# Estimates from a network trained on simulations for materials that may not exist (not first-principles results)

Calculations on FeW₄B₄ in Immm with ML-r2SCAN yield a G of 208 GPa. Calculations on the Fe (110)/single-layer arsenene contact with ML-r²SCAN+rVV10 yield an unrelaxed work of adhesion of 1.78 J/m2. With ML-r²SCAN+rVV10, we obtain for the (021) surface of K3InSb2 in Ibam a valence band maximum below the vacuum level of 3.01 eV. Calculations on the (001) face of C₁₀H₁₈Cl₂N₂O₄Zn in C2/c (from the bulk band edges) with ML-r²SCAN+rVV10 yield a valence band maximum below the vacuum level of 6.49 eV. Calculations on Mn₄K₂Si₃As₆ in Fdd2 with ML-r²SCAN+rVV10 yield a predicted E_gap of 0.35 eV. With ML-RPBE, we obtain for the (112) face of SnCo₂La₆ in Immm an adsorption energy of atomic sulfur at the GGA-RPBE level of -3.21 eV. Calculations on ScNi on Ga2AsSb(001) with ML-r2SCAN yield an energy per unit interface area of -0.45 J/m2. With ML-r2SCAN, we obtain for CsK3Sb2O5 in Cm a hole effective mass of 5.0 m0.